formula & space group & functional & result \\
\hline
Sr3CaO4 & I4/mmm, tetragonal & ML-HSE06 & clamped-ion dielectric permittivity ε(∞) 3.36 \\
CaZr(BO3)2 & P-31c, trigonal & ML-r2SCAN & electronic dielectric permittivity ε_el (r2SCAN meta-GGA) 3.27 \\
Ce9Sn3Ir3PtO32 & Pc & ML-r2SCAN & electronic dielectric permittivity ε_el (r2SCAN meta-GGA) 7.84 \\
Ge3Ru2O9 & P-42m, tetragonal & ML-HSE06 & clamped-ion dielectric permittivity ε(∞) 5.18 \\
Na2YNpSe4 & P2/m & ML-r2SCAN & electronic dielectric permittivity ε_el (r2SCAN meta-GGA) 6.04 \\
Na2PbO3 & Cmc21 & ML-r2SCAN & clamped-ion dielectric permittivity ε(∞) 3.61 \\
Cs2Sn2Te3 & P-3m1, trigonal & ML-r2SCAN & electronic dielectric permittivity ε_el (r2SCAN meta-GGA) 9.6 \\
Zn4Ta2O9 & P-3c1, trigonal & ML-HSE06 & clamped-ion dielectric permittivity ε(∞) 4.17 \\
Ac4La2Mn3Cd3O18 & C2/c, monoclinic & ML-HSE06 & clamped-ion dielectric permittivity ε(∞) 5.08 \\
Na15Ni4Sc7Sn4O30 & I4/mcm, tetragonal & ML-r2SCAN & electronic dielectric permittivity ε_el (r2SCAN meta-GGA) 3.74 \\
Rb2NaBiBr6 & P2_1/c, monoclinic & ML-r²SCAN and r²SCAN+rVV10 & clamped-ion dielectric permittivity ε(∞) 3.35 \\
SrSe3O8 & P4_2/m, tetragonal & ML-r2SCAN & clamped-ion dielectric permittivity ε(∞) 3.40 \\